Estimates only: a machine-learned model predicted what each named method would give, and no value below is a calculation or measurement. Some random noise has been added.

This section concerns a single H atom replacing As directly beside the Sc_Al substitutional defect in AlAs (F-43m), whose pair binding energy (energy of the isolated neutral defects minus that of the neutral pair) in ML-HSE06 is about 1.04 eV.
The ML-HSE06 data give the binding energy for the first-neighbour pair formed by a single Si atom replacing Sb and an extra vanadium atom between lattice sites in GaSb (remark: all defects neutral) as 1.17 eV.
Turning to substitutional P on the O site and one Zr atom in an interstitial position in adjacent positions in the monoclinic HfO2 lattice, the ML-HSE06 pair binding energy (neutral charge states, negative if unbound) amounts to 4.4 eV.
For the complex binding energy (sum of the two neutral formation energies minus that of the neutral pair) of a vacant Zn site and Bi at a site normally held by O in adjacent positions in the wurtzite ZnO lattice, ML-HSE06 yields 4.4 eV.
Within ML-HSE06, the neutral binding energy (referenced to the two isolated neutral defects, positive if pairing is favoured) for the first-neighbour pair formed by substitutional Sb on the S site and an added W atom on top of the layer in monolayer MoS2 comes to 1.4 eV.
Result for a single N atom replacing C and Se on the C sublattice side by side in SiC (P63mc), ML-HSE06 level, pair dissociation energy (energy needed to split the neutral pair into isolated neutral defects): 1.25 eV.
The entry for Pd at an interstitial site taken up by the Al vacancy in θ-Al2O3 records the ML-HSE06 binding energy (separated minus paired, all defects neutral) as 10.2 eV.
ML-HSE06 puts the binding energy for the nearest-neighbour pair of an extra Fe atom between lattice sites and P substituting for O in Sc2O3 (remark: all defects neutral) at 3.34 eV.
When a single B interstitial next to Mn at an interstitial site in wurtzite GaN is treated with ML-HSE06, the pair dissociation energy (energy needed to split the neutral pair into isolated neutral defects) is 1.8 eV.
The pairwise binding energy that ML-HSE06 assigns to a single Mo interstitial next to interstitial Hf in CdTe (remark: all defects neutral) is 2.7 eV.
ML-HSE06 predicts the binding energy for a defect pair in bulk 2H-WSe2 with a vacant W site next to substitutional Nb on the W site (remark: all defects neutral) to be -0.01 eV.
The ML-HSE06 number for the pair binding energy of the Hf interstitial next to the Ag_i defect in bulk 2H-MoS2 (remark: all defects neutral) is 0.34 eV.
In the case of Li at an interstitial site next to a single S atom replacing As in GaAs, the binding energy (neutral pair relative to its separate neutral parts, positive if bound) from ML-HSE06 is about 0.5 eV.
The pair binding energy (energy of the isolated neutral defects minus that of the neutral pair) obtained with ML-HSE06 for the Ti_Y substitutional defect and an interstitial Cu atom in adjacent positions in the Y2O3 lattice is 0.7 eV.
